Approximate values from a learned model for materials that may not exist (not calculations).

ML-r2SCAN+rVV10 run on Mg3Sn3Bi8Sb2As2 (Amm2) finished: ε2 at 633 nm = 27.4
ML-r²SCAN run on SrRh2Al5 (Immm, #71) finished: ε2 at 633 nm = 11.5
ML-r²SCAN run on Ta3FeSn4Pd4 (Cm, #8) finished: ε2 at 633 nm = 23.0
ML-r2SCAN+U run on KMg4Mn6O15 (Im-3m, #229) finished: ε2 at 633 nm = 0.9
ML-r²SCAN run on ZrPdCuZn (F-43m, #216) finished: ε2 at 633 nm = 9.6
ML-r²SCAN run on Sc6Zn8FeAu7 (Immm, #71) finished: ε2 at 633 nm = 18.1
ML-r²SCAN run on Al8As7N (F-43m) finished: ε2 at 633 nm = 2.0
ML-r²SCAN run on Cu3Ge3Rh (R-3, #148) finished: ε2 at 633 nm = 25.3
ML-r²SCAN run on ZrTi2Ga (P4/mmm, #123) finished: ε2 at 633 nm = 23.7
ML-r²SCAN run on NbNiOs (Pnma, #62) finished: ε2 at 633 nm = 34.5
ML-r²SCAN run on Zn3RhIr2Tl3 (P-62m, #189) finished: ε2 at 633 nm = 17.8
ML-r²SCAN run on CaRh4Pt (Cmmm, #65) finished: ε2 at 633 nm = 24.7
ML-r²SCAN run on NbCr2Ga (P-6m2) finished: ε2 at 633 nm = 26.8
ML-r²SCAN run on ScPdIn5 (P4/mmm) finished: ε2 at 633 nm = 29.5
ML-r²SCAN run on PtLaZn2 (P21/m) finished: ε2 at 633 nm = 17.7
ML-r²SCAN run on Ag4Au5Al (P4/mmm, #123) finished: ε2 at 633 nm = 8.0
ML-r2SCAN+rVV10 run on BaMgHg2Sb3 (Pm) finished: ε2 at 633 nm = 11.8
ML-r²SCAN run on CaMg2Ga2 (I4/mmm, #139) finished: ε2 at 633 nm = 20.3
ML-r²SCAN run on W2RhIr2Si5 (Imm2, #44) finished: ε2 at 633 nm = 15.2
ML-r²SCAN run on Ti2V5Tc4 (C2/m, #12) finished: ε2 at 633 nm = 35.4
ML-r²SCAN run on Fe4Pt5Au (P4/mmm, #123) finished: ε2 at 633 nm = 26.9
ML-r²SCAN run on La3Y2Se4 (P-3m1, #164) finished: ε2 at 633 nm = 5.0
ML-r²SCAN run on Zr4RhIn (F-43m, #216) finished: ε2 at 633 nm = 21.3
ML-r²SCAN run on Ba3Er4 (I4/mmm, #139) finished: ε2 at 633 nm = 14.0
ML-r²SCAN run on HfTa2Ti6Co5Rh9 (I-4m2) finished: ε2 at 633 nm = 25.8
ML-r²SCAN run on AmPd2Pt3 (P6/mmm, #191) finished: ε2 at 633 nm = 22.2
ML-r²SCAN run on SrBi4Zn2 (Cmmm, #65) finished: ε2 at 633 nm = 18.2
ML-r²SCAN run on Ba7Al3C2 (Cmmm, #65) finished: ε2 at 633 nm = 11.9
ML-r²SCAN run on Ta2Mo13 (P-1, #2) finished: ε2 at 633 nm = 30.1
ML-r²SCAN run on V24Ga4Co3Ni3Rh6 (P-62m) finished: ε2 at 633 nm = 34.1
ML-r²SCAN run on TmGaAl (Pnma) finished: ε2 at 633 nm = 22.3
ML-r²SCAN run on Mg4AuGeN2 (P2/c, #13) finished: ε2 at 633 nm = 8.2